Predictions of a model fitted to DFT for possibly hypothetical materials (not calculations)

We ran an ML model of a learned potential on (Al2O3)0.407(SiO2)0.374(La2O3)0.154(Ta2O5)0.065 glass and found that its ρ_mass is 4.00 g/cm3.
When (SiO2)0.746(La2O3)0.13(MgO)0.124 glass is calculated with an ML model of a learned potential, the ρ_mass is 3.36 g/cm3.